Estimated by a model fitted to DFT

ML-predicted hybrid DFT (HSE06) predicts that a Si-site vacancy neighboring a Pd atom occupying a C lattice site in 4H-carborundum (remark: shallow levels aren't counted) has a transition level ε(3+/2+) measured down from the CBM of 3.14 eV.
ML-predicted hybrid DFT (HSE06) predicts that a Si atom occupying a W lattice site neighboring a P atom occupying a Se lattice site in 2H-tungsten(IV) selenide (remark: shallow levels aren't counted) has a transition level ε(−/2−) measured down from the CBM of 0.47 eV.
estimated hybrid DFT (HSE06) gives a S atom occupying an O lattice site neighboring a Br atom occupying an O lattice site in indium gallium zinc oxide in No. 10 (an ordered alloy) (remark: shallow levels aren't counted) a transition level ε(3+/+) measured down from the CBM of 2.11 eV.
ML-predicted hybrid DFT (HSE06) predicts that a Sc atom occupying a Zr lattice site neighboring a Ge atom occupying a Hf lattice site in ordered Hf$_{0.5}$Zr$_{0.5}$O$_{2}$ in No. 7 (an ordered alloy) (remark: shallow levels aren't counted) has a transition level ε(−/3−) measured down from the CBM of 1.22 eV.
surrogate hybrid DFT (HSE06) gives C on O's site next to Cl on O's site in α-quartz GeO2 in P3121 (remark: shallow levels aren't counted) a transition level ε(0/−) measured down from the CBM of 1.85 eV.
estimated hybrid DFT (HSE06) gives Mg on Si's site next to interstitial Cu in α-quartz SiO2 in P3221 (remark: shallow levels aren't counted) a transition level ε(0/−) measured down from the CBM of 4.95 eV.
estimated hybrid DFT (HSE06) predicts that a Na atom occupying a Cd lattice site neighboring a K atom occupying a Cd lattice site in zinc-blende cadmium(II) telluride (remark: shallow levels aren't counted) has a transition level ε(0/−) measured down from the CBM of 1.44 eV.
ML-predicted hybrid DFT (HSE06) gives F on O's site next to interstitial Na in HfSiO4 in I41/amd (remark: shallow levels aren't counted) a transition level ε(0/2−) measured down from the CBM of 0.71 eV.
estimated hybrid DFT (HSE06) predicts that N at an interstitial site neighboring a Se atom occupying an O lattice site in monoclinic hafnium(IV) oxide (remark: shallow levels aren't counted) has a transition level ε(5+/4+) measured down from the CBM of 4.87 eV.
ML-predicted hybrid DFT (HSE06) predicts that Na at an interstitial site neighboring a P atom occupying an O lattice site in cubic diindium trioxide (remark: shallow levels aren't counted) has a transition level ε(4+/2+) measured down from the CBM of 1.26 eV.
estimated hybrid DFT (HSE06) gives B on N's site next to Ge on B's site in h-BN in P63/mmc (remark: shallow levels aren't counted) a transition level ε(−/3−) measured down from the CBM of 0.16 eV.
estimated hybrid DFT (HSE06) predicts that a Mg atom occupying an Al lattice site neighboring an As atom occupying an O lattice site in theta-aluminum(III) oxide (remark: shallow levels aren't counted) has a transition level ε(4+/2+) measured down from the CBM of 5.68 eV.